ML estimates for known or invented materials (not calculations)

At the ML-r2SCAN+rVV10 level, tetragonal Nb<sub>5</sub>Te<sub>4</sub>(110)/orthorhombic ZrTe<sub>5</sub>(010) (remark: this method failed a lab check) shows a separation work of 0.4 J/m2. According to ML-r2SCAN+rVV10, B1 HoAs(100)/hexagonal Ta<sub>5</sub>N<sub>6</sub>(10-10) (remark: this method failed a lab check) has a separation work of 2.3 J/m2. According to ML-r2SCAN+rVV10, cubic AlP(110)/orthorhombic perovskite CaMnO<sub>3</sub>(010) (remark: this method failed a lab check) has a separation work of 2.6 J/m2. According to ML-r2SCAN+rVV10, cubic YZn(110)/tetragonal LaOBr(001) (remark: this method failed a lab check) has a separation work of 0.4 J/m2. According to ML-r2SCAN+rVV10, orthorhombic V<sub>3</sub>B<sub>4</sub>(001)/cubic Y<sub>2</sub>O<sub>3</sub>(110) (remark: this method failed a lab check) has a separation work of 1.9 J/m2. At the ML-r2SCAN+rVV10 level, cubic SnTe(111)/zircon-type HfSiO<sub>4</sub>(101) (remark: this method failed a lab check) shows a separation work of 0.9 J/m2. According to ML-r2SCAN+rVV10, F-43m BeTe(110) on Fm-3m KBr(110) (remark: this method failed a lab check) has a separation work of 0.3 J/m2. According to ML-r2SCAN+rVV10, tetragonal PbTiO<sub>3</sub>(100)/cubic ZrO<sub>2</sub>(111) (remark: this method failed a lab check) has a separation work of 1.5 J/m2. According to ML-r2SCAN+rVV10, normal spinel MgIn<sub>2</sub>S<sub>4</sub>(100)/orthorhombic BaI<sub>2</sub>(100) (remark: this method failed a lab check) has a separation work of 0.5 J/m2. At the ML-r2SCAN+rVV10 level, tetragonal Ba<sub>2</sub>HfS<sub>4</sub>(001)/tetragonal GeO<sub>2</sub>(110) (remark: this method failed a lab check) shows a separation work of 0.8 J/m2. At the ML-r2SCAN+rVV10 level, F-43m InAs(110) on Pnma Pd3B(001) (remark: this method failed a lab check) shows a separation work of 1.8 J/m2. At the ML-r2SCAN+rVV10 level, face-centered cubic Al(111)/MnSbS<sub>3</sub>(001) [C2/m] (remark: this method failed a lab check) shows a separation work of 0.7 J/m2. According to ML-r2SCAN+rVV10, tetragonal GeO<sub>2</sub>(110)/D019 Ti<sub>3</sub>Al(0001) (remark: this method failed a lab check) has a separation work of 3.7 J/m2. At the ML-r2SCAN+rVV10 level, SnSe(100) [Pnma]/tetragonal CsAgO(110) (remark: this method failed a lab check) shows a separation work of 0.4 J/m2. At the ML-r2SCAN+rVV10 level, cubic C(110)/orthorhombic Bi<sub>2</sub>S<sub>3</sub>(100) (remark: this method failed a lab check) shows a separation work of 1.3 J/m2. According to ML-r2SCAN+rVV10, hexagonal MoP(10-11)/tetragonal CuGaSe<sub>2</sub>(110), fit 2 (remark: this method failed a lab check) has a separation work of 1.7 J/m2.